Estimated by a model fitted to DFT

Crystal	Space group	Case	Theory	Remark	Result
4H-SiC	-	nearest-neighbor pair of a Ni_i interstitial and phosphorus replacing a carbon atom	ML-predicted HSE06	-	charge-neutral pair binding energy 0.84 eV
wurtzite GaN	P63mc	Cd_Ga-Zn_Ga complex	ML-predicted HSE06	-	binding energy of the complex formed via Cd_Ga(0) + Zn_Ga(0) → Cd_Ga–Zn_Ga(0) 0.36 eV
β-Ga2O3	-	As_O–V_O pair, q = -1	estimated r2SCAN	-	rate-limiting migration barrier 3.63 eV
CuAu-type InGaAs2	-	vacancy of As next to interstitial Mn, an ordered alloy	estimated HSE06	-	energy gain upon v_As(+1) + Mn_i(+1) → v_As–Mn_i(+2) 0.53 eV
crystalline InGaZnO4, with Ga and Zn ordered in rows	-	Ag_Ga-V_Zn pair	ML-estimated HSE06	-	binding energy of the 0 complex 1.45 eV
β-Si3N4	P63/m	nearest-neighbour configuration of one K atom in an interstitial position and substitutional Al on the Si site	ML-estimated HSE06	-	binding energy of the neutral pair 5.63 eV
cubic InP	F-43m	La_In-H_i pair	estimated HSE06	shallow levels aren't counted	transition level above valence band (+1/-1) 1.34 eV
HfZrO4	Pc	La on Zr's site next to P on Hf's site, an ordered alloy	ML-estimated HSE06	-	binding energy associated with La_Zr(-1) + P_Hf(+1) → La_Zr–P_Hf(0) 0.78 eV
rutile GeO2	P42/mnm	single F atom replacing O immediately neighbouring a single Mo atom replacing Ge	ML-estimated HSE06	-	binding energy of the complex formed via F_O(+1) + Mo_Ge(0) + e⁻ → F_O–Mo_Ge(0) 0.25 eV
HfO2	-	Se(i)(+2), monoclinic	ML-estimated r2SCAN	-	rate-limiting migration barrier 2.73 eV
diamond cubic Si	-	Cl atom at an interstitial site beside a C interstitial	ML-estimated HSE06	-	binding energy of the 0 complex 2.15 eV
2H-WS2	P63/mmc	Sr on the W site next to interstitial C	estimated HSE06	-	equilibrium binding energy at the valence band's top 1.65 eV
α-quartz SiO2	-	Al-on-Si substitution immediately neighbouring a vacant Si site	surrogate HSE06	shallow levels aren't counted	position of the 0/-1 level above the VBM 2.16 eV
bixbyite In2O3	-	Ca on In's site next to Sb on In's site	estimated HSE06	-	binding energy (Fermi level at the conduction band's bottom) 0.93 eV
zircon, ZrSiO4	-	O at a site normally held by Zr with Ti on the Zr sublattice as its nearest neighbour	ML-estimated HSE06	-	association energy for O_Zr(-2) + Ti_Zr(0) → O_Zr–Ti_Zr(-2) 0.55 eV
wurtzite AlN	-	first-neighbour pair formed by the K-on-Al substitution and the K_Al substitutional defect	surrogate HSE06	shallow levels aren't counted	+1/0 thermodynamic level (from VBM) 0.62 eV
orthorhombic Si2N2O	-	F-on-N substitution paired with Mg at a site normally held by Si at nearest-neighbour distance	surrogate HSE06	-	complex binding energy for total charge -4 -1.47 eV
fluorite-type NiSi2	-	vacancy-mediated Cu_Si (V_Si partner)	ML-estimated r2SCAN	-	long-range migration barrier 1.69 eV
zinc-blende GaP	-	nearest-neighbour configuration of Ti at a site normally held by Ga and the Ni interstitial	estimated HSE06	-	binding energy for E_F pinned at mid-gap 0.31 eV
ZnO	-	mobile interstitial Ti with charge +3, wurtzite	ML-predicted r2SCAN	-	rate-limiting migration barrier 1.15 eV
CaF2	Fm-3m	interstitial Be next to interstitial H	ML-estimated HSE06	shallow levels aren't counted	transition level above valence band (+1/-1) 7.94 eV
corundum (Al2O3)	-	single Br atom replacing O directly beside a single Al vacancy	ML-predicted HSE06	-	energy lowering upon pairing, Br_O(+1) + v_Al(+1) → Br_O–v_Al(+2) 3.24 eV
zinc-blende GaSb	-	Mo on interstitial sites in the +1 charge state	ML-predicted HSE06	-	migration enthalpy 0.95 eV
zinc-blende CdTe	F-43m	Al replacing a Cd atom paired with Ti replacing a Cd atom	ML-predicted HSE06	-	energy released by the reaction Al_Cd(+1) + Ti_Cd(+1) → Al_Cd–Ti_Cd(+2) -0.2 eV